Machine-learning estimates, not calculations

When W interstitial migration in β-gallium(III) oxide [#12] (triply positive) is calculated with ML-estimated DFT (r2SCAN), the migration barrier is 1.53 eV. We ran estimated hybrid DFT (HSE06) on the Se-Y pair (Se_As–Y_Ga) in zinc blende gallium(III) arsenide [#216] and found that its E_b (Se_As• + Y_Ga× → (Se_As-Y_Ga)•, energy released on pairing) is 0.21 eV. When B on Si's site next to Si on O's site in alpha-quartz SiO2 [P3221] is calculated with ML-hybrid DFT (HSE06), the E_b (neutral defects, energy released on pairing) is 3.78 eV. When Mo on C's site next to S on C's site in C [Fd-3m] is calculated with ML-hybrid DFT (HSE06), the E_b (Mo_C× + S_C• → (Mo_C-S_C)•, energy released on pairing) is 1.77 eV. When Te migration by the vacancy mechanism in Al2O3 [R-3c] (corundum, on O's site, paired with a vacancy of O, charge +2) is calculated with ML-estimated DFT (r2SCAN), the migration barrier is 3.1 eV. When the Ge-W pair (Ge_Ti–W_Ti) in rutile (titania) is calculated with surrogate hybrid DFT (HSE06), the E_b (Ge_Ti× + W_Ti•• → (Ge_Ti-W_Ti)••, energy released on pairing) is 0.07 eV. We ran surrogate hybrid DFT (HSE06) on the Sn-Zr pair (Sn_Si–Zr_Si) in beta-silicon nitride (remark: shallow levels aren't counted) and found that its charge-state transition level (-2/0) referenced to the VBM is 3.99 eV. We ran ML-estimated hybrid DFT (HSE06) on the Li-P pair (Li_Zn–P_Zn) in zincite (zinc(II) oxide) and found that its E_b (neutral defects, energy released on pairing) is 3.14 eV. When the Hf-Ta pair (Hf_Mo–Ta_Mo) in 2H-molybdenum disulphide is calculated with estimated hybrid DFT (HSE06), the E_b (Hf_Mo× + Ta_Mo′ → (Hf_Mo-Ta_Mo)′, energy released on pairing) is -0.03 eV. When Ni interstitial migration in 3C-silicon carbide [#216] (doubly positive) is calculated with ML-DFT (r2SCAN), the migration barrier is 2.84 eV. We ran ML-estimated hybrid DFT (HSE06) on the Be-In pair (Be_In–Inᵢ) in zinc blende indium(III) phosphide (remark: shallow levels aren't counted) and found that its charge-state transition level (0/+2) referenced to the VBM is 1.02 eV. We ran ML-estimated hybrid DFT (HSE06) on the Mn-P pair (Mn_Ga–P_N) in hexagonal gallium(III) nitride and found that its E_b (neutral defects, energy released on pairing) is 0.64 eV. We ran ML-hybrid DFT (HSE06) on the W-F pair (W_Sc–Fᵢ) in cubic scandia and found that its E_b (W_Sc× + Fᵢ′ → (W_Sc-Fᵢ)′, energy released on pairing) is 0.22 eV. When a complex of a Ge atom occupying a B lattice site and vanadium in an interstitial position in boron nitride (BN) [#216] is calculated with ML-estimated hybrid DFT (HSE06), the E_b (Ge_B× + vanadiumᵢ′ → (Ge_B-vanadiumᵢ)′, energy released on pairing) is 2.59 eV. When Ti migration by the interstitial mechanism in HfO2 [P21/c] (monoclinic, charge 0) is calculated with ML-predicted hybrid DFT (HSE06), the migration barrier is 2.54 eV. When the Be-Cl pair (Be_Al–Clᵢ) in wurtzite aluminum nitride [#186] is calculated with surrogate hybrid DFT (HSE06), the E_b (neutral defects, energy released on pairing) is 3.95 eV.